Rough figures, taken from calculations and perturbed at random.

Within approximate HSE06 (Ansatz, unrelaxed), the shift of the electron barrier for P substituting for Si in plane 4 (site 1, 4 Si neighbors) at the a-Co₀.₅₀Si₀.₅₀/Si interface, sample 2 comes to -1.30 eV.
Question: For the B-doped a-Ti₀.₅₀(Si,Ge)0.50/Si₀.₅Ge₀.₅ contact (wide-cell sample 6, dopant on Ge site 6 in plane 2, with 3 Ge and 1 Si neighbors), what is the shift of the electron barrier in approximate r2SCAN (Ansatz, on VASP's structure)? Answer: about 0.17 eV.
Applied to Sb substituting for Si in plane 2 (site 1, 4 Si neighbors) at the a-Ni₀.₅₀Si₀.₅₀/Si interface, sample 3, approximate HSE06+SOC gives the shift of the electron barrier as about -0.8 eV.
Modelling Sb for Si in plane 5 (site 1, with 4 Si as neighbours) at a contact of amorphous Zr0.50Si0.50 on Si, sample 2 with approximate r2SCAN (Ansatz, unrelaxed, spin orbit: False), one finds that the shift of the electron barrier is about -0.9 eV.
Approximate r2SCAN (Ansatz, unrelaxed, k points: 4) predicts the shift of the electron barrier for Al substituting for Si in plane 4 (site 4, 4 Si neighbors) at the a-Ti₀.₅₀Si₀.₅₀/Si interface, sample 9 to be about 0.59 eV.
For the shift of the electron barrier for Ga for Si in the film (site 7, with 7 Ti and 1 Si as neighbours) at a contact of amorphous Ti0.50Si0.50 on Si, sample 15, the approximate r2SCAN (Ansatz, unrelaxed) value is about 0.1 eV.
Using approximate HSE06+SOC, we find that the shift of the electron barrier for Sn substituting for Si in plane 3 (site 1, 4 Si neighbors) at the a-Mo₀.₃₃Si₀.₆₇/Si interface, sample 2 is about 0.03 eV.
What does approximate r2SCAN (VASP, relaxed) give for the shift of the electron barrier of C in a void of the film (site 3, with 1 Ti and 4 Si as neighbours) at a contact of amorphous Ti0.50Si0.50 on Si, sample 11? about 0.0 eV.
The approximate HSE06+SOC functional places the shift of the electron barrier for Sn substituting for Si in plane 2 (site 1, 4 Si neighbors) at the a-Pt₀.₅₀Si₀.₅₀/Si interface, sample 2 at about -0.2 eV.
Approximate HSE06+SOC (Ansatz) predicts the shift of the electron barrier for As substituting for Si in plane 3 (site 3, 4 Si neighbors) at the a-Y₀.₃₃Si₀.₆₇/Si interface, sample 4 to be about -0.86 eV.
Applied to Ga_Ge at the a-Ti₀.₅₀(Si,Ge)0.50/Si₀.₅Ge₀.₅ contact (plane 4, site 3, 2 Ge + 2 Si neighbours, sample 1), approximate r2SCAN (VASP, relaxed, force limit: 0.01) gives the shift of the electron barrier as about 0.8 eV.
As for Sn substituting for Si in plane 4 (site 3, 4 Si neighbors) at the a-Ni₀.₅₀Si₀.₅₀/Si interface, sample 4, the shift of the electron barrier with approximate r2SCAN (VASP, unrelaxed, k points: 4, spin orbit: False) comes out at 0.00 eV.
Q: What is the approximate HSE06 (VASP, unrelaxed, spin: True) shift of the electron barrier for silicon contacted by amorphous Ti₀.₅₀Si₀.₅₀ (wide sample 3) with Ga in place of Si at site 3 of plane 5 (4 neighboring Si atoms)? A: about 0.3 eV.
Based on approximate HSE06+SOC, the shift of the electron barrier for a substitutional tin impurity at the a-Ti₀.₅₀(Si,Ge)0.50-on-Si₀.₅Ge₀.₅ contact (sample 13, atomic plane 1, Si site 1, first shell of 2 Ge and 2 Si) is estimated at about 0.1 eV.
The approximate HSE06+SOC number for the shift of the electron barrier of As substituting for Si in atomic layer 1 of the interface between amorphous Ti₀.₅₀Si₀.₅₀ and Si (site 3, coordinated by 6 Ti and 2 Si, sample 11) is 0.14 eV.
Modelling the Sb-doped a-Ti₀.₃₃(Si,Ge)0.67/Si₀.₅Ge₀.₅ junction (dopant in place of Ge at film site 7, adjacent to 4 Ti and 2 Ge, sample 1) with approximate r2SCAN (VASP, relaxed), one finds that the shift of the electron barrier is about -0.08 eV.
With approximate r2SCAN (Ansatz, on VASP's structure), the shift of the electron barrier for Sn substituting for Si in plane 4 (site 1, 4 Si neighbors) at the a-Ti₀.₅₀Si₀.₅₀/Si interface, sample 14 is 0.05 eV.
